Approximate values: calculated results with some random noise added.

[approximate HSE06 with spin–orbit coupling] The ΔE<sub>c</sub> (second layer relative to the first layer) for the In<sub>0.6875</sub>Al<sub>0.3125</sub>As<sub>0.5625</sub>P<sub>0.4375</sub>–indium phosphide heterointerface, pseudomorphic on InP(001) is 0.05 eV.
When rhodium monoarsenide on a 4H-SiC (0001) substrate (remark: this method failed its lab check) is treated with approximate r²SCAN with HSE06 band edges, the Φ<sub>Bp</sub> is 1.47 eV.
As for the F–vacancy complex (F<sub>S</sub>–Vac<sub>Mo</sub>) in molybdenite (MoS<sub>2</sub>) (P6<sub>3</sub>/mmc, no. 194) (remark: F_S–v_Mo(-3) may not be converged; at or just beyond a band edge in HSE06), the trap level E<sub>t</sub> − E<sub>v</sub> (-2/-3) with approximate hybrid DFT (HSE06) comes out at about 1.88 eV.
The binding energy of the complex (neutral defects, positive = bound) for the F–vacancy complex (F<sub>O</sub>–Vac<sub>Be</sub>) in wurtzite BeO, according to approximate hybrid DFT (HSE06), is about 8.27 eV.
The approximate hybrid DFT (HSE06) data give the ΔE<sub>c</sub> (In<sub>0.25</sub>Ga<sub>0.75</sub>As relative to GaAs) for the In<sub>0.25</sub>Ga<sub>0.75</sub>As-on-GaAs(001) heterointerface as about -0.30 eV.
Evaluating the ΔE<sub>c</sub> (top layer relative to the bottom layer) for LaOCl on MoS2 with approximate r²SCAN+rVV10 with HSE06 band edges gives about 1.90 eV.
The table lists the approximate hybrid DFT (HSE06) migration energy (E<sub>m</sub>) for three-dimensional transport for N hopping between interstitial positions in ZnTe (F-43m, no. 216, zinc-blende, q=-1) (remark: The final single points moved r2SCAN's barrier by +0.13 eV, so it depends on the k-points, or on which electronic state a run finds) as about 0.93 eV.
Turning to orthorhombic Pd<sub>7</sub>Se<sub>4</sub> (010) on cubic germanium telluride (110) (remark: this method failed a lab check: a barrier's change between two metals on one substrate), the approximate r²SCAN+rVV10 with HSE06 band edges Φ<sub>Bn</sub> amounts to 0.6 eV.
[approximate hybrid DFT (HSE06)] The binding energy of the complex (La<sub>Hf</sub>[+1] + Mg<sub>Hf</sub>[+1] -> (La<sub>Hf</sub>-Mg<sub>Hf</sub>)[+2], positive = bound) for the La–Mg complex (La<sub>Hf</sub>–Mg<sub>Hf</sub>) in monoclinic HfO<sub>2</sub> (P2<sub>1</sub>/c, no. 14) (remark: the host may rearrange around La_Hf–Mg_Hf(+2); the host may rearrange around La_Hf(+1); the host may rearrange around Mg_Hf(+1)) is about 0.74 eV.
The approximate r²SCAN (Ansatz, unrelaxed, k points: 4) segregation energy relative to the bulk for B for Si in plane 2 (site 4, with 3 Ti and 3 Si as neighbours) at a contact of amorphous Ti0.50Si0.50 on Si, sample 14 is -0.63 eV.
[approximate hybrid DFT (HSE06)] The metastable trap depth E<sub>c</sub> − E<sub>t</sub> (+2/+1) for the Si–Ti complex (Si<sub>C</sub>–Ti<sub>Si</sub>) in 4H-SiC is about 2.65 eV.
Note on the C–vacancy complex (C<sub>N</sub>–Vac<sub>Ga</sub>) in wurtzite GaN (remark: C_N–v_Ga(0) can rearrange into a lower defect; C_N–v_Ga can rearrange into a lower defect): trap depth E<sub>c</sub> − E<sub>t</sub> (0/-3) with approximate hybrid DFT (HSE06) is about 1.02 eV.
For the Cd–vacancy complex (Cd<sub>In</sub>–Vac<sub>In</sub>) in zinc-blende InP (remark: Cd_In–v_In can rearrange into a lower defect), approximate hybrid DFT (HSE06) gives the metastable trap depth E<sub>c</sub> − E<sub>t</sub> (-1/-2) as 0.5 eV.
